Predictions of a model fitted to DFT for real and hypothetical materials.

YZr4Nb2Sb3As2 (Cmmm)
functional: ML-r2SCAN+rVV10
modulus of elasticity in shear: 59 GPa